Estimates, from a fitted model

For each compound: ML-estimated Debye temperature θ_D [K]; ML-estimated compression modulus [GPa]
ZrVTiTaPd 282, 152
Ni₅ErHoDySrGd 212, 64
TbRh₀.₃₄Ir₀.₆₆Ge 296, 134
Ru₀.₈₈₂Ni₀.₀₁₈Sb₀.₈₄S 398, 126
Cr0.27Ir0.58Rh0.09Se2 283, 113